A fitted model's guesses for known or invented materials.

Task: estimate the ML-r2SCAN+rVV10 with HSE06 band edges result for Ta(110) in contact with rock salt-structured MgO(110).
Answer: electron barrier 2.35 eV

Q: What does ML-DD-RSH-CAM give for a S vacancy defect (Vac_S) in Cu2S4W [I-42m] (remark: further charges may be stable)?
A: The transition level above valence band (+1/0) is 0.59 eV.

Task: estimate the ML-r2SCAN result for the (010) surface of PdTe [Imm2].
Answer: work function 4.90 eV

Q: What does ML-r2SCAN+rVV10 with HSE06 band edges give for Ir(001) in contact with wolframite-structured InTaO4(010)?
A: The electron barrier is 1.95 eV.

Q: What does ML-r2SCAN give for amorphous SiO2/HfO2 with an oxide layer of 50% Ho and 50% Sn (remark: a learned potential made the glass; this method failed a lab check; the HfO2 is largely crystalline)?
A: The threshold shift is -0.182 V.

Q: What does ML-HSE06 with spin–orbit coupling give for the In0.0625Al0.9375As0.0625P0.9375/GaP0.6875As0.3125 heterojunction, pseudomorphic on In0.0625Al0.9375P(001) (remark: this method failed a lab check)?
A: The hole barrier from the first layer into the second is -0.71 eV.

Task: estimate the ML-r2SCAN+rVV10 result for Ca2Mg2STe3 [P21/m].
Answer: estimated band gap 1.99 eV

Task: estimate the ML-r2SCAN+rVV10 result for Sn(100) in contact with rutile-structured IrO2(100) (remark: this method failed a lab check).
Answer: work of separation 2.37 J/m²